Formula	Method	Remark	Ideal work of separation [J m-2]
Pt(110)/Sr$_{3}$Sn$_{2}$O$_{7}$(001), lattice match 2	ML-r2SCAN+rVV10	this method failed a lab check	1.80